Compound, Method, Remark, Static dielectric constant
a-B0.5Si0.4Al0.1O1.43N0.18, ML-r²SCAN, a learned potential made the glass, 4.07
"a-GeO2–ZrO2–Bi2O3–TiO2 (76.5 mol% GeO2, 19.4 mol% ZrO2, 2 mol% Bi2O3, 2 mol% TiO2)", ML-r²SCAN, a learned potential made the glass, 8.6
amorphous As16Zr22Te62, ML-r²SCAN, a learned potential made the glass, 23.7
a-P0.68Y0.32O1.11N0.71, ML-r²SCAN, a learned potential made the glass, 9.9
a-As52Te48 (at.%), ML-r²SCAN, a learned potential made the glass, 24.3
"a-La2O3–Al2O3–Lu2O3 (79 mol% La2O3, 11 mol% Al2O3, 10 mol% Lu2O3)", ML-r²SCAN, a learned potential made the glass, 23.9
amorphous Sb24Ge17Se37Te22, ML-r²SCAN, a learned potential made the glass, 24.7
amorphous Ge8Te54Se38, ML-r²SCAN, a learned potential made the glass, 23.0
a-Hf0.45Si0.36Sc0.19O1.61N0.2, ML-r²SCAN, a learned potential made the glass, 13.3
amorphous In80Ge20 oxide, ML-r²SCAN, a learned potential made the glass, 14.8
"a-W13Si87 (at.%, 2.289 g/cm3)", ML-r²SCAN, a learned potential made the glass, 17.9
amorphous Pb54In25Ni21 oxide, ML-r²SCAN, a learned potential made the glass, 18.0
amorphous La45Al38Si17 oxynitride with 50% N, ML-r²SCAN, a learned potential made the glass, 18.7
"Ti64Co36 metallic glass (at.%, 2.671 g/cm3)", ML-r²SCAN, a learned potential made the glass, 17.3
"a-ZrO2–Al2O3–MgO (49.4 mol% ZrO2, 23.5 mol% Al2O3, 27.2 mol% MgO)", ML-r²SCAN, a learned potential made the glass, 15.2
"a-BaO–Ta2O5–SiO2 (57.1 mol% BaO, 14.3 mol% Ta2O5, 28.6 mol% SiO2)", ML-r²SCAN, a learned potential made the glass, 12.6
amorphous Si49S42Se9, ML-r²SCAN, a learned potential made the glass, 6.73
"a-P2O5–Nb2O5 (61 mol% P2O5, 39 mol% Nb2O5)", ML-r²SCAN, a learned potential made the glass, 11.4
a-Te0.76Zn0.24O0.7N0.7, ML-r²SCAN, a learned potential made the glass, 19.4
"a-ZnO–B2O3–Al2O3–Ga2O3 (72.6 mol% ZnO, 12.1 mol% B2O3, 9.6 mol% Al2O3, 5.7 mol% Ga2O3)", ML-r²SCAN, a learned potential made the glass, 10.0
amorphous Cu75Hf25 oxide, ML-r²SCAN, a learned potential made the glass, 15.8
a-Ag20Si20As6S54 (at.%), ML-r²SCAN, a learned potential made the glass, 10.0
a-B0.54Hf0.46O1.11N0.41, ML-r²SCAN, a learned potential made the glass, 12.1
"a-SiO2–K2O (94.2 mol% SiO2, 5.8 mol% K2O)", ML-r²SCAN, a learned potential made the glass, 4.52
a-Si0.64Al0.31Ca0.05O0.92N0.59, ML-r²SCAN, a learned potential made the glass, 7.49
"a-WO3–TeO2–ZnO (61 mol% WO3, 29 mol% TeO2, 10 mol% ZnO)", ML-r²SCAN, a learned potential made the glass, 14.9
"a-Lu31C33H36 (at.%, 1.987 g/cm3)", ML-r²SCAN, a learned potential made the glass, 13.5
a-Ta35Al31S34 (at.%), ML-r²SCAN, a learned potential made the glass, 15.7
"a-Ga2O3–In2O3–TiO2 (51.7 mol% Ga2O3, 20.7 mol% In2O3, 27.6 mol% TiO2)", ML-r²SCAN, a learned potential made the glass, 14.4
amorphous S60B40 oxide, ML-r²SCAN, a learned potential made the glass, 4.97
"a-SiO2–CaO–SrO (61 mol% SiO2, 24 mol% CaO, 15 mol% SrO)", ML-r²SCAN, a learned potential made the glass, 7.6
"a-MgO–HfO2 (86 mol% MgO, 14 mol% HfO2)", ML-r²SCAN, a learned potential made the glass, 11.9